Estimates for ideal, clean interfaces

When hexagonal GaN(10-10) grown on 4H SiC(0001)A is calculated with ML-predicted r2SCAN+rVV10, the work of separation per unit area is 3.83 J/m2.